Estimated by a model fitted to DFT

{"formula": "ruthenium dioxide (100) [P4_2/mnm]/tungsten(111) [Im-3m] junction", "xc": "ML-r²SCAN+rVV10", "work of separation (WoS) [J m⁻²]": 4.29}
{"formula": "lithium orthoniobate (110) [I-43m]/Cu2CdGeTe4(110) [I-42m] junction", "xc": "ML-r²SCAN+rVV10", "work of separation (WoS) [J m⁻²]": 0.96}
{"formula": "tantalum nitride (10-10) [P-6m2]/copper diselenide (010) [Pnnm] junction", "xc": "ML-r²SCAN+rVV10", "work of separation (WoS) [J m⁻²]": 0.4}
{"formula": "cobalt(10-11) [P6_3/mmc]/Ca2AsI(10-14) [R-3m] junction", "xc": "ML-r²SCAN+rVV10", "remark": "this method failed a lab check: work of separation", "work of separation (WoS) [J m⁻²]": 1.5}
{"formula": "Pd3B(010) [Pnma]/Sb2TeSe2(0001) [R3m] junction", "xc": "ML-r²SCAN+rVV10", "remark": "this method failed a lab check: work of separation", "work of separation (WoS) [J m⁻²]": 1.26}
{"formula": "terbium arsenide (100) [Fm-3m]/cobalt monogermanide (001) [C2/m] junction", "xc": "ML-r²SCAN+rVV10", "work of separation (WoS) [J m⁻²]": 2.15}
{"formula": "Co2AlSi2(0001) [P-3m1]/hafnium monosilicide (001) [Pnma] junction", "xc": "ML-r²SCAN+rVV10", "work of separation (WoS) [J m⁻²]": 3.61}
{"formula": "BiGaO3(001) [Pcca]/sodium tetrafluoroaluminate (010) [Cmcm] junction", "xc": "ML-r²SCAN+rVV10", "work of separation (WoS) [J m⁻²]": 0.44}
{"formula": "P-3m1 Mg3Sb2(0001) on P63/mmc MoS2(0001)", "xc": "ML-r²SCAN+rVV10", "work of separation (WoS) [J m⁻²]": 0.39}
{"formula": "yttrium antimonide (100) [Fm-3m]/barium peroxide (001) [I4/mmm] junction", "xc": "ML-r²SCAN+rVV10", "remark": "this method failed a lab check: work of separation", "work of separation (WoS) [J m⁻²]": 0.73}
{"formula": "P-3m1 PtSe2(0001) on P-3m1 MgCl2(0001)", "xc": "ML-r²SCAN+rVV10", "remark": "this method failed a lab check: work of separation", "work of separation (WoS) [J m⁻²]": 0.26}
{"formula": "lithium(100) [Im-3m]/tantalum phosphide (101) [I4_1md] junction", "xc": "ML-r²SCAN+rVV10", "work of separation (WoS) [J m⁻²]": 2.59}
{"formula": "bismuth iridate (100) [Fd-3m]/barium hydride iodide (001) [P4/nmm] junction", "xc": "ML-r²SCAN+rVV10", "remark": "this method failed a lab check: work of separation", "work of separation (WoS) [J m⁻²]": 0.26}
{"formula": "P212121 Ag2SiO3(001) on Pnma Ca3AsN(100)", "xc": "ML-r²SCAN+rVV10", "work of separation (WoS) [J m⁻²]": 3.01}
{"formula": "Mo3Ga(111) [Pm-3n]/indium nitride (0001)B [P6_3mc] junction", "xc": "ML-r²SCAN+rVV10", "remark": "this method failed a lab check: work of separation", "work of separation (WoS) [J m⁻²]": 4.24}
{"formula": "protactinium(101) [I4/mmm]/AuSn4(001) [Ccce] junction", "xc": "ML-r²SCAN+rVV10", "work of separation (WoS) [J m⁻²]": 2.49}